Estimated by a model fitted to DFT

crystal; space group; case; theory; remark; result
wurtzite GaN; -; Sc_Ga substitutional defect adjacent to substitutional As on the Ga site; ML-predicted HSE06; shallow levels aren't counted; +2/0 level below the conduction band minimum 0.74 eV
o-HfO2; Pca21; nearest-neighbour pair of substitutional N on the O site and S at a site normally held by O; ML-estimated HSE06; shallow levels aren't counted; depth of the +1/-1 level below the CBM 3.23 eV
m-ZrO2; -; one W atom in place of a host Zr atom in the first coordination shell of Cu at an interstitial site; estimated HSE06; shallow levels aren't counted; transition level below conduction band (+4/+3) 3.42 eV